{"formula": "TbTe(100) on a BaO2(001) substrate", "xc": "ML-r2SCAN+rVV10", "remark": "this method failed a lab check", "ideal work of separation (W_sep) [J m⁻²]": 3.32}